Machine-learning estimates, not calculations

monoclinic HfO₂, Sn–Cr defect pair (Sn_Hf–Crᵢ) by ML-predicted HSE06 hybrid DFT → binding energy (positive if they attract) (Sn_Hf(-1) + Cr_i(0) → Sn_Hf–Cr_i(-1)) 0.71 eV